Estimates, from a fitted model

# ML-estimated bulk modulus [GPa]; ML-estimated ΔH_f [eV/atom]; ML-estimated atomic volume [Å³/atom]
O7Sr4Zn2 (space group P2_1/c), 100 -2.59 14.8
AgBr0.97Cl0.03, 39.2 -0.52 24
Hf3Bi2, 98 -0.41 23
BSbO4, 85 -2.02 11.0
molybdenum dinitride (MoN2), 333 -0.25 9.7
Al3Sc0.92Y0.08 (space group Pm-3m), 87 -0.48 17.4
Er3Lu, 44.6 -0.11 30
Mo0.04Hf5.96O, 131 -0.88 19.4
Mg5Mn8, 68 0.01 16.1
NiH2, 144 0.01 5.8
K3Ca2Cl7, 22.2 -2.54 29
Nb7S8 (space group P-1), 143 -1.15 17.0
Ba3Si2S7, 37.0 -1.79 26
Ba0.1Sr1.9NiTl2Cu2O8, 119 -1.52 13.0
Hf2TbS, 107 -1.09 21
YH3C3O6, 41.0 -1.57 10.2
Ni2C0.8W3N0.2, 356 -0.09 12.1
Lu8Se, 55 -0.48 28
CuTe3, 37.3 -0.05 28
Tb6Bi2Os, 66 -0.65 28
Mn3B, 178 -0.26 10.0
CuInPd4, 156 -0.35 14.9
PrSb3Ag, 63 -0.59 27
SmVSe4, 51 -1.24 25